Machine-learned estimates follow: all values approximate what the named method would give, and none is a calculation or measurement. Some random noise has been added.

Density functional theory with surrogate HSE06 puts the pair binding energy (energy of the isolated neutral defects minus that of the neutral pair) for a defect pair in α-Al2O3 with substitutional Sb on the O site next to interstitial Fe at 3.70 eV.
Based on surrogate HSE06, the neutral-pair binding energy (positive when the pair is more stable than its separate neutral parts) for the nearest-neighbour pair of a single La atom replacing Te and an extra S atom on the monolayer in monolayer MoTe2 is estimated at 2.3 eV.
Question: For a defect pair in monolayer WS2 with the Mg-on-W substitution next to Si at a site normally held by W, what is the binding energy (cost of moving the two defects far apart, all species neutral) in surrogate HSE06? Answer: 1.5 eV.
Note that the surrogate HSE06 defect-pair binding energy for Pd at an interstitial site as a nearest neighbour of substitutional Si on the Sn site in SnO (P4/nmm) (remark: all defects neutral) is about 1.3 eV.
